compound & space group & system & functional & remark & result \\
\hline
tetragonal Cd1 Cu2 Hf1 S4 & P-42m & Cd-site Nd & ML-r²SCAN with HSE06 band edges & further charges may be stable; 4f levels left out & (+/0) level relative to the valence band maximum 2.2 eV \\
cubic Al3 Cr5 La1(111) & Fm-3m & - & ML-r2SCAN & - & γ$_{surf}$ 1.4 J/m² \\
amorphous Ti77Hf16Zr7 oxide & - & - & ML-r²SCAN+rVV10 & a learned potential made the glass & mass density 5.0 g/cc \\
amorphous zirconia with a crystalline Ba$_3$CrN$_4$ metal gate & - & - & ML-r2SCAN & a learned potential made the glass; this method failed a lab check & effective metal work function 3.6 eV \\
trigonal Al2 Au3 Cu3(01-12) & P3m1 & - & ML-r2SCAN & - & workfunction 4.8 eV \\
AlSnTe$_3$ bilayer & - & - & ML-r²SCAN+rVV10 & this method failed a lab check & separation work 0.27 J/m² \\
rhombohedral C3 N6 Sn2 & R-3c & - & ML-r2SCAN & - & estimated energy gap 2.0 eV \\
AlGaN$_2$(0001) covered by RhIn & - & - & ML-r²SCAN with HSE06 band edges & this method failed a lab check & electron injection barrier 1.5 eV \\
monoclinic As1 Lu1 S4(100) & P2$_1$/c & from the bulk band edges & ML-r²SCAN+rVV10 & - & E$_{vac}$ − E$_{VBM}$ 6.7 eV \\
Gd$_3$NbO$_7$(100) [Cmcm]/molybdenum diselenide (0001) [P6$_3$/mmc] heterojunction & - & - & ML-r²SCAN+rVV10 with HSE06 band edges & 4f levels left out & VBO (film − the substrate) -0.4 eV \\
amorphous Zn$_{0.51}$Ga$_{0.23}$Mg$_{0.15}$In$_{0.11}$O$_{1.17}$ & - & - & ML-r²SCAN+rVV10 & a learned potential made the glass & mass density 5.3 g/cc \\
amorphous HfTeO$_x$ (Hf:Te = 84:16) & - & - & ML-r²SCAN+rVV10 & a learned potential made the glass & mass density 8.6 g/cc \\